Surrogate-model predictions

With surrogate r²SCAN+rVV10, we obtain for a tetragonal NbAs(001)/tetragonal NiSi₃P₄(100) junction (remark: this method failed a lab check: work of separation) an interface separation energy of 3.2 J m-2.